Estimated by a model fitted to DFT

surrogate r2SCAN run on Ga2O3 (C2/m), I_O bound to a nearest-neighbour O vacancy in charge state +1, β-phase finished: long-range migration barrier = 3.71 eV
ML-estimated HSE06 run on ZnS, As(S) diffusing via V(S) in the -1 charge state, zinc-blende finished: migration barrier = 2.69 eV
estimated r2SCAN run on wurtzite ZnO, +2 state of interstitial Si atoms finished: diffusion barrier = 0.99 eV
ML-estimated DFT (r2SCAN) run on zinc blende gallium monoarsenide, interstitial vanadium diffusion, charge state +1 finished: migration barrier = 1.02 eV
ML-estimated r2SCAN run on W (Im-3m), Ba hopping via vacancies, bcc, on W's site, paired with a vacancy of W finished: long-range migration barrier = 2.35 eV
ML-r2SCAN run on Al2O3, interstitial C atom carrying total charge 0, corundum finished: migration enthalpy = 2.7 eV
ML-r2SCAN run on WC-type TaN, Ta-site As with an adjacent Ta vacancy finished: migration barrier = 3.21 eV
ML-estimated r2SCAN run on silicon, diffusing Br interstitials [-1] finished: energy barrier for diffusion (excluding formation) = 1.17 eV
ML-estimated r2SCAN run on Sc2O3, +2 state of Cu in interstitial configuration, bixbyite finished: energy barrier for diffusion (excluding formation) = 1.14 eV
ML-HSE06 run on C (Fd-3m), interstitial As carrying total charge +1, diamond-cubic finished: migration barrier = 4.01 eV
ML-HSE06 run on Si2N2O (Cmc21), interstitial Mo atoms in the +3 charge state, orthorhombic finished: migration barrier = 0.9 eV
surrogate r2SCAN run on TiN (Fm-3m), Ta_N–V_N complex, rock-salt finished: activation energy for migration = 3.82 eV
ML-estimated HSE06 run on BeO (P63mc), Pd migration by the interstitial mechanism, wurtzite, charge 0 finished: diffusion barrier = 0.75 eV
ML-r2SCAN run on CdTe (F-43m), migration of interstitial C, zinc-blende, charge +2 finished: rate-limiting migration barrier = 0.81 eV
estimated HSE06 run on SnO (P4/nmm), migration of interstitial Br, tetragonal, charge +1 finished: migration energy = 0.82 eV
estimated HSE06 run on monoclinic HfO2, interstitially diffusing Sr carrying total charge +2 finished: hopping barrier for long-range diffusion = 2.46 eV